Estimates from a network trained on simulations for known or invented materials (not first-principles results)

We ran ML-r2SCAN on Fe2 In1 N6 Sr3 Ti1 in Cm and found that its maximum local magnetic moment is 3.03 μ_B. When ordered Sr₂Ga₂.₅Al₀.₅ in P4/m is calculated with ML-r2SCAN, the ħω of the lowest plasmon is 11.6 eV. We ran ML-HSE06 on KLa2PaO6 in P-3m1 and found that its estimated direct band gap is 5.07 eV. We ran ML-r2SCAN+rVV10 shifted to the HSE06 gap on CoPaBr6 in C2/m and found that its ideal PCE at 0.5 μm absorber thickness (direct transitions only) is 2.9 %. We ran ML-r2SCAN+rVV10 and r2SCAN on Ca4As2Te in I-42d and found that its highest electromechanical coupling k² in the thickness-shear mode is 2.5 %. We ran ML-r2SCAN on AlFeNi7As2P2 in C2/m and found that its K is 152 GPa. We ran ML-r2SCAN on Mn3Ni5CuPb in P2/m and found that its absolute DOS spin polarization at E_F is 21.4 %. We ran ML-r2SCAN on N1 P1 Pr1 Ta1 Te1 in Pnma and found that its C11 is 158 GPa.